formula  symmetry  theory  predicted band gap [eV]
Si5C3N  R3m, rhombohedral  ML-r²SCAN  0.0